KSmV₂S₆ [P2₁, no. 4]; ML-DFT-HSE06; electronic permittivity: 6.16
scheelite-type CaWO₄(001) with a W(110) overlayer; ML-r2SCAN+rVV10 with HSE06 band edges; electron barrier: 1.36 eV
Pd₃Zn₂(0001) surface [R3̄m, no. 166]; ML-DFT-r2SCAN; surface energy: 1.34 J/m²
junction between PbTiO₃ and KNbO₃ grown on KTaO₃(001); an ML model of a dielectric-dependent hybrid+SOC (remark: this method failed a lab check); hole barrier from the first layer into the second: 0.98 eV
Th₂PdCu₂(101) surface [Cmcm, no. 63]; ML-DFT-PBEsol; surface energy: 1.34 J/m²
VGa₇CuIr₄O₇ [Cm, no. 8]; ML-r2SCAN+rVV10; shear modulus: 61 GPa
SnO2-terminated cubic perovskite-type BaSnO₃(001) with a Mg(0001) overlayer; ML-r2SCAN+rVV10 with HSE06 band edges; electron barrier: -0.74 eV
CaMo(PO₄)₂ [C2/m, no. 12]; ML-r2SCAN+U; shear modulus: 45.3 GPa
HfO₂(010) (Pbca)/GeSb₂Te₄(0001) stack; ML-r2SCAN+rVV10 (remark: this method failed a lab check); work of separation: 0.38 J/m²
amorphous In₀.₀₉Ge₀.₁₂As₀.₃₆Se₀.₄₃; ML-DFT-r2SCAN (remark: a learned potential made the glass); static dielectric constant: 14.2
Al0.75Ga0.25Sb/In0.625Al0.375P0.6875Sb0.3125 on InP(001); ML-HSE06+SOC (remark: this method failed a lab check); electron barrier from the first layer into the second: -0.16 eV
Cs₆GePd₉SeS₁₂ [Pnma, no. 62]; ML-DFT-HSE06; electronic permittivity: 5.38
HgCd₂S₃ [Cc, no. 9], Cd-site In; ML-DFT-HSE06 (remark: further charges may be stable); transition level above valence band (+1/0): 1.50 eV
TaB₂(101̄1)/AuSn₄(001) stack; ML-r2SCAN+rVV10 (remark: this method failed a lab check); work of separation: 1.48 J/m²
KAuO₂(011)/NaI(100); ML-r2SCAN+rVV10 with HSE06 band edges; valence offset (film less substrate): -0.24 eV
junction between AlAs₁₋ₓSbₓ (x = 0.5625) and InP grown on ZnTe(001); ML-HSE06+SOC (remark: this method failed a lab check); hole barrier from the first layer into the second: 0.35 eV
calcium pyroarsenate (Ca₂As₂O₇) [C2/m, no. 12], (201̄) surface plane, from the bulk band edges; ML-DFT-r2SCAN; ionization potential: 7.57 eV
Tl₃Si₃Bi₄AsO₁₆ [P2₁3, no. 198]; ML-DFT-r2SCAN; electronic permittivity: 4.25
amorphous silicon boron oxynitride (B/(Si+B) = 0.22, N/(N+O) = 0.56); ML-r2SCAN with HSE06's shift (remark: a learned potential made the glass; this method failed a lab check); predicted Tauc gap: 4.92 eV
Yb₄Al₂Cd₃Ni₁₂ [P3̄m1, no. 164]; ML-DFT-r2SCAN (remark: without LO-TO splitting); top optical phonon: 340 cm⁻¹
Zn₄Be₁₂PoSe₁₅ [R3m, no. 160], Po-site Ta; ML-r2SCAN+rVV10 with HSE06 band edges (remark: further charges may be stable); transition level above valence band (+1/0): 0.53 eV
Zr4HfN5 [Immm]; ML-DFT (LDA); shear modulus: 169 GPa
bilayer Mg(ONa)2; ML-r2SCAN+rVV10 (remark: this method failed a lab check); work of separation: 0.352 J/m²
CuS2 on Si(111), with segregated Pt; ML-DFT-r2SCAN; interface energy: -0.78 J/m²
K₂GeSe₃ [P1̄, no. 2]; ML-r2SCAN+rVV10; bulk modulus: 17.7 GPa
lanthanum arsenide (LaAs) [F4̄3m, no. 216], interstitial La diffusion, ion charge: 3, path: the easiest; ML-r2SCAN+rVV10 on a learned potential's paths; migration barrier: 0.87 eV
La₃SiSb₄F [Pnma, no. 62]; ML-r2SCANh; static permittivity: 23.8
BaSnGe₃ [R3̄m, no. 166]; ML-r2SCAN+rVV10; shear modulus: 32.5 GPa
Mo₃Ti on an a-HfO₂ substrate, with 2 interfacial O atoms per nm²; ML-DFT-r2SCAN (remark: a learned potential made the glass; this method failed a lab check); effective work function: 3.93 eV
BaPt₂S₃(201) surface [P4₁2₁2, no. 92], from the bulk band edges; ML-DFT-HSE06; ionization potential: 5.24 eV
largely disordered TaOs on an a-HfO₂ substrate; ML-DFT-r2SCAN (remark: a learned potential made the glass); unrelaxed work of separation: 3.80 J/m²
BaPbLa2Ga2O8 [P-1]; ML-DFT-r2SCAN; hole mass: 3.07 m_e